Output of a DFT surrogate for possibly hypothetical materials (not calculations)

Formula & Functional & Remark & Electron barrier [eV] \\
\hline
CuGa2 on c-BN(001) & ML-r2SCAN with HSE06 band edges & this method failed a lab check & 3.14 \\
Zr5Ge3 on c-BN(110) & ML-r2SCAN with HSE06 band edges & this method failed a lab check & 2.92 \\
LaPd3 on Si(110) & ML-r2SCAN with HSE06 band edges & this method failed a lab check & 0.59 \\
lutetium monosilicide/boron phosphide (001) contact & ML-r2SCAN with HSE06 band edges & this method failed a lab check & 0.90 \\
HfIr$_3$/silicon(110) contact, with In segregation & ML-r2SCAN with HSE06 band edges & this method failed a lab check & 0.58 \\
VNi$_2$Ga/germanium(111) contact & ML-r2SCAN with HSE06 band edges & this method failed a lab check & 0.51 \\
Hf$_3$Si$_2$/zinc oxide (10$\bar{1}$0) contact & ML-r2SCAN with HSE06 band edges & this method failed a lab check & -0.24 \\
Nb$_3$Pb/Cd$_2$SeTe(110) contact & ML-r2SCAN with HSE06 band edges & this method failed a lab check & -0.09 \\
HfMo$_2$/SiGe(110) contact & ML-r2SCAN with HSE06 band edges & this method failed a lab check & 0.54 \\
Ru on 3C-SiC(001) & ML-r2SCAN with HSE06 band edges & this method failed a lab check & 0.66 \\
TiNi$_3$/InGaP$_2$(001) contact & ML-r2SCAN with HSE06 band edges & this method failed a lab check & 0.79 \\
Ti$_5$Ge$_3$/silicon(110) contact, with Sn segregation & ML-r2SCAN with HSE06 band edges & this method failed a lab check & 0.32 \\
NbPd$_3$/Cd$_2$SeTe(110) contact & ML-r2SCAN with HSE06 band edges & this method failed a lab check & -0.12 \\
PtIn$_2$/N-terminated diamond(110) contact & ML-r2SCAN with HSE06 band edges & this method failed a lab check & 2.20 \\
ErAu$_2$/germanium(111) contact & ML-r2SCAN with HSE06 band edges & this method failed a lab check; 4f levels left out & 0.40 \\
ZrB12 on Si(001) & ML-r2SCAN with HSE06 band edges & this method failed a lab check & 0.36 \\
TaCo$_2$Ga/aluminum nitride (000$\bar{1}$) contact & ML-r2SCAN with HSE06 band edges & this method failed a lab check & 2.52 \\
YPt$_2$/cadmium sulfide (000$\bar{1}$) contact & ML-r2SCAN with HSE06 band edges & this method failed a lab check & 0.01 \\
LaB6 on GaN(000-1) & ML-r2SCAN with HSE06 band edges & this method failed a lab check & 0.98 \\
VIr$_3$/Ga$_2$AsSb(001) contact & ML-r2SCAN with HSE06 band edges & this method failed a lab check & 0.20 \\
ZrRuSi on 4H-SiC(0001) & ML-r2SCAN with HSE06 band edges & this method failed a lab check & 1.21 \\
titanium diantimonide/4H-SiC(0001) contact & ML-r2SCAN with HSE06 band edges & this method failed a lab check & 1.13 \\
LaZn$_4$/silicon(111) contact & ML-r2SCAN with HSE06 band edges & this method failed a lab check & 0.41 \\
cobalt/c-BN(110) contact & ML-r2SCAN with HSE06 band edges & this method failed a lab check & 3.08 \\
Zr$_2$Pd/germanium(110) contact & ML-r2SCAN with HSE06 band edges & this method failed a lab check & 0.53 \\
erbium arsenide/cadmium telluride (110) contact & ML-r2SCAN with HSE06 band edges & this method failed a lab check; 4f levels left out & 0.19 \\
tetraberyllium boride/gallium nitride (0001) contact & ML-r2SCAN with HSE06 band edges & this method failed a lab check & 0.25 \\
Nb$_3$Ga/aluminum phosphide (001) contact & ML-r2SCAN with HSE06 band edges & this method failed a lab check & 0.55 \\
AuCu$_3$/SiGe(110) contact & ML-r2SCAN with HSE06 band edges & this method failed a lab check & 0.73 \\
Ta2Ni on AlN(10-10) & ML-r2SCAN with HSE06 band edges & this method failed a lab check & 2.60 \\
Ti2Cu3 on SiGe(110) & ML-r2SCAN with HSE06 band edges & this method failed a lab check & 0.57 \\
HfSi2 on AlGaN2(10-10) & ML-r2SCAN with HSE06 band edges & this method failed a lab check & 1.39 \\